{"compound": "orthorhombic InZr₈Ag₄", "space_group": "Pmm2, No. 25", "method": "ML-DFT-r2SCAN", "Im ε_inter at ħω = 0.5 eV": 78}
{"compound": "rhombohedral Co₂Sn₃", "space_group": "R3̄, No. 148", "method": "ML-DFT-r2SCAN", "Im ε_inter at ħω = 0.5 eV": 42.6}
{"compound": "orthorhombic InMgVSi₂", "space_group": "Imm2, No. 44", "method": "ML-DFT-r2SCAN", "Im ε_inter at ħω = 0.5 eV": 29.7}
{"compound": "rhombohedral AlZr₃N₄", "space_group": "R3̄m, No. 166", "method": "ML-DFT-r2SCAN", "Im ε_inter at ħω = 0.5 eV": 39.8}
{"compound": "Sr2TaGa10Mo", "space_group": "R3", "method": "ML-DFT-r2SCAN", "Im ε_inter at ħω = 0.5 eV": 59}
{"compound": "CaZn3Si2", "space_group": "C2/m", "method": "ML-DFT-r2SCAN", "Im ε_inter at ħω = 0.5 eV": 29.4}
{"compound": "hexagonal Pt₅Bi", "space_group": "P6/mmm, No. 191", "method": "ML-DFT-r2SCAN", "Im ε_inter at ħω = 0.5 eV": 108}
{"compound": "tetragonal Sn₃CuRh₄La₂", "space_group": "P4̄m2, No. 115", "method": "ML-DFT-r2SCAN", "Im ε_inter at ħω = 0.5 eV": 64}
{"compound": "tetragonal CuNi₂V", "space_group": "P4/mmm, No. 123", "method": "ML-DFT-r2SCAN", "Im ε_inter at ħω = 0.5 eV": 78}
{"compound": "monoclinic Ga₃Ni₂Ge₂", "space_group": "C2/m, No. 12", "method": "ML-DFT-r2SCAN", "Im ε_inter at ħω = 0.5 eV": 63}
{"compound": "monoclinic SnBa₆Ge₂Te₁₅", "space_group": "P2/m, No. 10", "method": "ML-r2SCAN+rVV10", "Im ε_inter at ħω = 0.5 eV": 7.0}
{"compound": "orthorhombic Bi₂ZrGd", "space_group": "Cmcm, No. 63", "method": "ML-DFT-r2SCAN", "Im ε_inter at ħω = 0.5 eV": 27.2}
{"compound": "NbAuAl4", "space_group": "P6/mmm", "method": "ML-DFT-r2SCAN", "Im ε_inter at ħω = 0.5 eV": 23.8}
{"compound": "rhombohedral TiTaSiSbAs₂", "space_group": "R3̄m, No. 166", "method": "ML-DFT-r2SCAN", "Im ε_inter at ħω = 0.5 eV": 37.1}
{"compound": "tetragonal Nb₂Zn₂Th", "space_group": "I4/mmm, No. 139", "method": "ML-DFT-r2SCAN", "Im ε_inter at ħω = 0.5 eV": 62}
{"compound": "CuInZnAl", "space_group": "P4mm", "method": "ML-DFT-r2SCAN", "Im ε_inter at ħω = 0.5 eV": 79}